tetragonal YSi2(001)/BaAg5(0001); ML-r²SCAN+rVV10 (remark: this method failed a lab check); interface separation energy: 1.97 J m-2